Values estimated by a neural network for possibly hypothetical materials (not first-principles results).

* Hf2Mg5Tl3Pt5Rh [P1, no. 1]: ML-r²SCAN unscreened plasma frequency 3.17 eV
* La3MgPd4 [P21/m]: ML-r²SCAN unscreened plasma frequency 3.07 eV
* Li2Zr4C3Bi3 [R-3m]: ML-r²SCAN unscreened plasma frequency 4.51 eV
* Sr2Ag6In [P-3m1]: ML-r²SCAN, from the Fermi surface average plasma frequency ω_p 4.56 eV